Surrogate-model predictions

We ran estimated HSE06 on the Be_W-C_S pair in 2H-WS2 [P63/mmc] (remark: shallow levels aren't counted) and found that its -2/-3 charge-state transition energy above the VBM is 1.43 eV. When interstitially diffusing Mn carrying total charge +1 in wurtzite ZnO is calculated with ML-predicted r2SCAN, the hopping barrier for long-range diffusion is 0.98 eV. When Al-site La with an adjacent Al vacancy in the -3 charge state in zinc-blende AlAs is calculated with ML-estimated r2SCAN, the migration barrier is 2.39 eV. When the nearest-neighbour configuration of a single O vacancy and Mo on the In sublattice in bixbyite In2O3 [Ia-3] is calculated with ML-predicted HSE06 (remark: shallow levels aren't counted), the E_C − ε(+2/+1) is 0.44 eV.